Learned estimates of DFT results for materials that may not exist

[ML-r2SCAN] AgI(VO4)2 [#53]: predicted band gap = 1.83 eV
[ML-r2SCAN+rVV10] Sr4Te3 [#220]: predicted band gap = 0.00 eV
[ML-r2SCAN] Ta6AgRu2 [#12]: predicted band gap = 0.00 eV
[ML-r2SCAN] ZrCuIr2RuPt [Pmmm]: predicted band gap = 0.00 eV
[ML-r2SCAN] Hf3BeN [#63]: predicted band gap = 0.00 eV
[ML-r2SCAN] Tb3FeBi2C3 [#66] (remark: 4f levels left out): predicted band gap = 0.00 eV
[ML-r2SCAN] NbWK4 [#216]: predicted band gap = 0.00 eV
[ML-r2SCAN] RbNiTe4 [#13]: predicted band gap = 0.06 eV
[ML-r2SCAN+rVV10] La2Sc2GaN5 [#1]: predicted band gap = 1.21 eV
[ML-r2SCAN+rVV10] Co2CrRh3S8 [R-3m]: predicted band gap = 0.42 eV
[ML-r2SCAN+rVV10] AgZnAuSnS4 [I-4]: predicted band gap = 0.36 eV
[ML-r2SCAN] ZrGa8C7 [#166]: predicted band gap = 0.00 eV
[ML-r2SCAN] Li2CuF5 [C2/c]: predicted band gap = 1.55 eV
[ML-r2SCAN+rVV10] Sr7Mg10Zn7CdTe7O46 [#11]: predicted band gap = 2.70 eV
[ML-r2SCAN] Y4AgS3 [#166]: predicted band gap = 0.00 eV
[ML-r2SCAN+U] BeIr3O(PO4)3 [#4]: predicted band gap = 1.33 eV
[ML-r2SCAN] CaScTi2Fe8 [#156]: predicted band gap = 0.00 eV
[ML-r2SCAN] Ga3SbTc [#221]: predicted band gap = 0.00 eV
[ML-r2SCAN] K3BN2 [#14]: predicted band gap = 2.19 eV
[ML-r2SCAN+rVV10] Au2CSe [#65]: predicted band gap = 0.00 eV
[ML-r2SCAN] CaGaP [#63]: predicted band gap = 0.00 eV
[ML-r2SCAN+rVV10] SiHg21Se14S10 [R-3m]: predicted band gap = 0.00 eV
[ML-r2SCAN] Ta5Cr2MoRu4 [Cmmm]: predicted band gap = 0.00 eV
[ML-r2SCAN] La2O2(SeO3) [#7]: predicted band gap = 4.08 eV